Estimated by a model fitted to DFT

{"compound": "α-quartz SiO2", "system": "substitutional Sr on the Si site adjacent to Si occupying one O site", "method": "surrogate HSE06", "remark": "shallow levels aren't counted", "-1/-2 level, VBM-referenced [eV]": 5.81}
{"compound": "wurtzite GaN", "system": "pair made of a vanadium interstitial defect and N-site Cl", "method": "ML-predicted HSE06", "remark": "shallow levels aren't counted", "trap level Et − Ev (+1/0) [eV]": 3.01}